Estimates, from a fitted model

compound | ML-estimated optical dielectric constant
Cs3CBr7: 2.91
sodium chromium hydride Na2CrH5: 3.67
LiGeOsO5 (Pnma): 5.5
aluminum indium nitride Al0.73In0.27N: 4.63
MgGeP2: 8.2
Pb0.9Sn0.1S (Fm-3m): 18.5
As4O7: 3.51
PbNCl: 5.5
barium lithium iron oxide BaLi2Fe2O5: 4.31
CuH4C2O6: 2.59
Mn1.728B0.192O0.99Ti0.09: 8.4
calcium niobium tin fluoride Ca3Nb2Sn2F20: 2.59
lanthanum chromium cobalt oxide LaCr0.95Co0.05O3: 5.2
ErH2Br (R-3m): 4.94
PCl0.04O1.96 (P21/c): 2.54
LaI1.98Br0.02: 6.2